film of hexagonal molybdenum disulfide (0001) on orthorhombic Ba3P4 (110); ML-r2SCAN+rVV10 with HSE06 band edges; E_v(MoS2) - E_v(Ba3P4): -0.66 eV
film of monoclinic arsenic telluride (201) on rhombohedral KNdS2 (10-14); ML-r2SCAN+rVV10 with HSE06 band edges (remark: 4f levels left out); E_v(As2Te3) - E_v(KNdS2): 0.63 eV